Estimated by a model fitted to DFT

[ML-predicted HSE06] cubic BN, Br_N-O_i pair (remark: shallow levels aren't counted): ε(0/-1) − E_V = 5.63 eV
[ML-HSE06] wurtzite ZnO, F atom occupying an O site beside Ca at a Zn site: pair binding energy at total charge +1 = 0.21 eV